Estimated by a model fitted to DFT

estimated hybrid DFT (HSE06) predicts that Mn on C's site next to interstitial F in 4H-SiC (P63mc) has an Eb for (Mn_{C}–F_{i}) (q = +1) formed from Mn_{C} (q = +2) + F_{i} (q = -1) (isolated defects minus complex) of 1.95 eV.
estimated hybrid DFT (HSE06) predicts that a defect pair of H at an interstitial site and a K-on-B substitution in c-BAs has an Eb for (K_{B}–H_{i}) (q = 0) formed from K_{B} (q = 0) + H_{i} (q = 0) (isolated defects minus complex) of 1.49 eV.
estimated hybrid DFT (HSE06) predicts that Ge on In's site next to Ta on In's site in zinc-blende InP (F-43m) (remark: shallow levels aren't counted) has an E(2+/+) - E_VBM of 0.91 eV.
estimated hybrid DFT (HSE06) gives a defect pair of a W-on-Al substitution and a Ca-on-Al substitution in alpha-Al2O3 (R-3c) an Eb for neutral defects (isolated defects minus complex) of 4.81 eV.
ML-estimated hybrid DFT (HSE06) predicts that a defect pair of a Fe-on-La substitution and a Cu-on-La substitution in A-type La2O3 has an Eb for (Cu_{La}–Fe_{La}) (q = 0) formed from Cu_{La} (q = 0) + Fe_{La} (q = 0) (isolated defects minus complex) of 0.54 eV.
ML-predicted hybrid DFT (HSE06) predicts that a defect pair of Fe at an interstitial site and Be at an interstitial site in ferroelectric orthorhombic HfO2 (remark: shallow levels aren't counted) has an E(2-/4-) - E_VBM of 5.67 eV.
ML-estimated hybrid DFT (HSE06) predicts that a defect pair of Au at a substitutional site and Ag at a substitutional site in diamond cubic Si (remark: shallow levels aren't counted) has an E(+/0) - E_VBM of 0.09 eV.
estimated hybrid DFT (HSE06) predicts that a defect pair of a Zr-on-Sc substitution and a Sn-on-Sc substitution in cubic Sc2O3 (remark: shallow levels aren't counted) has an E(2+/0) - E_VBM of 4.05 eV.
ML-estimated hybrid DFT (HSE06) gives a defect pair of Mn at an interstitial site and a Si-on-Ti substitution in anatase (TiO2) (remark: shallow levels aren't counted) an E(2+/+) - E_VBM of 2.89 eV.
estimated hybrid DFT (HSE06) gives a defect pair of a Si-on-O substitution and a Mg-on-Ge substitution in tetragonal GeO2 an Eb for (Mg_{Ge}–Si_{O}) (q = -2) formed from Mg_{Ge} (q = -2) + Si_{O} (q = 0) (isolated defects minus complex) of 0.01 eV.
ML-estimated hybrid DFT (HSE06) gives a defect pair of a W-on-La substitution and a Ta-on-Al substitution in rhombohedral perovskite LaAlO3 an Eb for (Ta_{Al}–W_{La}) (q = -1) formed from Ta_{Al} (q = 0) + W_{La} (q = -1) (isolated defects minus complex) of 1.48 eV.
ML-estimated hybrid DFT (HSE06) predicts that a defect pair of N at an interstitial site and As at a substitutional site in diamond-cubic Ge (Fd-3m) has an Eb for (As_{Ge}–N_{i}) (q = 0) formed from As_{Ge} (q = +1) + N_{i} (q = -1) (isolated defects minus complex) of 0.71 eV.
surrogate hybrid DFT (HSE06) predicts that a defect pair of F at an interstitial site and a Zr-on-Ga substitution in monoclinic Ga2O3 (remark: shallow levels aren't counted) has an E(+/0) - E_VBM of 0.83 eV.
estimated hybrid DFT (HSE06) gives a defect pair of Cu at an interstitial site and an Al-on-Zr substitution in HfZrO4 (Pc) (an ordered alloy) (remark: shallow levels aren't counted) an E(2+/+) - E_VBM of 0.82 eV.
ML-hybrid DFT (HSE06) predicts that Al on Zn's site next to S on O's site in InGaZnO4 (P2/m) (an ordered alloy) has an Eb for Fermi energy at the valence band edge (isolated defects minus complex) of -1.69 eV.
ML-estimated DFT (r2SCAN) gives diffusion of the I_{O}-Vac_{O} complex in SiO2 (P3221) (α-quartz, q=-1) a migration barrier of 4.63 eV.
surrogate hybrid DFT (HSE06) predicts that Mn migration by the interstitial mechanism in LiTaO3 (R3c) (rhombohedral, charge +2) has a migration barrier of 1.53 eV.
surrogate hybrid DFT (HSE06) predicts that a defect pair of Li at an interstitial site and an Al-on-Y substitution in bixbyite Y2O3 (remark: shallow levels aren't counted) has an E(0/-) - E_VBM of 5.39 eV.
ML-hybrid DFT (HSE06) predicts that In on Zr's site next to Nb on Zr's site in monoclinic ZrO2 (P21/c) (remark: shallow levels aren't counted) has an E(+/0) - E_VBM of 0.41 eV.
ML-hybrid DFT (HSE06) predicts that Be on Si's site next to Sc on Si's site in β-Si3N4 (P63/m) has an Eb for Fermi energy at the valence band edge (isolated defects minus complex) of 1.51 eV.
ML-estimated hybrid DFT (HSE06) gives a defect pair of N at an interstitial site and a Si-on-O substitution in tetragonal rutile SnO2 an Eb for Fermi energy at the conduction band edge (isolated defects minus complex) of 1.21 eV.
ML-predicted hybrid DFT (HSE06) gives a defect pair of a N vacancy defect and a Hf-on-Ga substitution in alpha-GaN an Eb for neutral defects (isolated defects minus complex) of 1.17 eV.
estimated hybrid DFT (HSE06) predicts that a defect pair of a Si interstitial and an O-on-N antisite defect in Si2N2O (Cmc21) (remark: shallow levels aren't counted) has an E_CBM - E(+/-) of 2.97 eV.
ML-predicted hybrid DFT (HSE06) gives a defect pair of an I-on-As substitution and a B-on-Ga substitution in zinc-blende GaAs (F-43m) (remark: shallow levels aren't counted) an E(2+/0) - E_VBM of 1.14 eV.